Note: every value here is a machine-learned estimate of the named method's result; none was calculated or measured. Some random noise has been added.

Turning to the amorphous Al2Hf2O7/Si(001) interface with a substitutional Be atom (remark: an idealized interface; a learned potential made the glass), the surrogate r2SCAN segregation energy amounts to -1.65 eV.
In the case of a single Nb interstitial at the buried interface of W5Si3 (W5Si3 type)-covered Si(111) (remark: an idealized interface), the best-site segregation energy from surrogate r2SCAN is -2.67 eV.
[surrogate r2SCAN] The interface segregation energy for the In_Si substitutional defect at the SiGe(001) face beneath a layer of TiSi (FeB type) (remark: an idealized interface) is about -1.2 eV.
The surrogate r2SCAN functional places the interface segregation energy (lowest-energy interface site minus semiconductor bulk site) for a single vanadium interstitial at the boundary between Ge(001) and a film of NiSi (MnP type) (remark: an idealized interface) at -2.59 eV.
Checked the surrogate r2SCAN minimum segregation energy (interface minus semiconductor interior, at the most favourable site) for the IrSi (MnP type)/Si(110) heterointerface hosting N substituting for Si (remark: an idealized interface) and got -1.5 eV.
The value we adopt for the surrogate r2SCAN interfacial segregation energy (energy at the preferred interface site, taking the semiconductor interior as zero) of a single S atom replacing Si in the interfacial region of Yb/Si(111) (remark: an idealized interface) is -1.4 eV.
The surrogate r2SCAN result for the dopant segregation energy of the NiGe (MnP type)/SiGe(001) interface with the Be_Si substitutional defect (remark: an idealized interface) is -0.43 eV.
Modelling a single N interstitial where Pd meets Si(111) (remark: an idealized interface) with surrogate r2SCAN, one finds that the best-site segregation energy (interface minus semiconductor interior) is -1.30 eV.
For an extra W atom between lattice sites at the Pt2Ge/Si(111) interface (remark: an idealized interface), the best-site segregation energy expected from surrogate r2SCAN is -1.96 eV.
The short answer is that the surrogate r2SCAN segregation energy (dopant energy at the best interface site minus that inside the semiconductor) for Sb at a site normally held by Ge where FeGe meets Ge(110) (remark: an idealized interface) is -1.4 eV.
With surrogate r2SCAN, the interface segregation energy (lowest-energy interface site minus semiconductor bulk site) for the Yb (fcc)/Si(111) heterointerface hosting an extra vanadium atom between lattice sites (remark: an idealized interface) is -0.9 eV.
If you need the minimum segregation energy (interface minus semiconductor interior, at the most favourable site) for Ge on a host lattice site at the interface of Ir (fcc) on Si(111) (remark: an idealized interface), surrogate r2SCAN gives about -0.2 eV.
Within surrogate r2SCAN, the interface segregation energy for an interstitial C atom at the interface between amorphous Al0.6Nd0.4O1.5 and Si(001) (remark: an idealized interface; a learned potential made the glass) comes to -2.16 eV.
Our surrogate r2SCAN estimate of the bulk-to-interface transfer energy (dopant energy at the best interface site minus that in the semiconductor) for the Ni interstitial where Cu meets Si(110) (remark: an idealized interface) is -1.32 eV.
In this work, the bulk-to-interface segregation energy for an interface between TiAl3 and Si(111) containing a substitutional N atom (remark: an idealized interface) at the surrogate r2SCAN level is about -2.28 eV.
